A fitted model's guesses

1. tetragonal ZnY₂SnAs₄ (I4̄2m), neutral arsenic vacancy (VAs), As-rich: ML-r2SCAN+rVV10 unrelaxed formation energy E_f 2.1 eV
2. monoclinic Mn₂TiO₄ (P2₁/c): ML-r2SCAN+U E(lowest non-FM order) − E(FM) -42 meV per magnetic atom
3. tetragonal Ca₂LaNi₃ (P4/mmm): ML-DFT (r2SCAN) small-sphere absorption in water over the 700–1350 nm range 5.6 μm²/μm³
4. monoclinic BaPbW₂O₈ (P2₁): ML-r2SCAN+rVV10 density 7.8 g/cc
5. orthorhombic AlBr₂Cl (Amm2): ML-r2SCAN with spin–orbit coupling SOC-induced spin-splitting parameter α (conduction band) 0.079 eV Å
6. tetragonal Ca₄Sb₂O (I4/mmm): ML-r2SCAN+rVV10 and r2SCAN average energy of the polar longitudinal-optic modes 30 meV
7. cubic Fr₂LiSbCl₆ (Fm3̄m): ML-r2SCAN with spin–orbit coupling spin splitting of the conduction band 0 meV
8. rhombohedral Cu₃PtAl₄ (R3̄m): ML-DFT (r2SCAN) small-sphere absorption in water over the 700–1350 nm range 4.7 μm²/μm³
9. cubic antiperovskite Sr₃PN: ML-DFT (r2SCAN) C12 20 GPa
10. monoclinic Y₄ZnOS₂ (P2/m): ML-DFT (r2SCAN) compressional wave velocity 5.5 km/s
11. monoclinic Ag₂Ca₂TeO₆ (C2/m): ML-DFT (r2SCAN) ionic dielectric constant 4.2
12. orthorhombic Sc₂Pt₄MgSi (Amm2): ML-DFT (r2SCAN) spectral reflectance R(λ) at 550 nm 51 %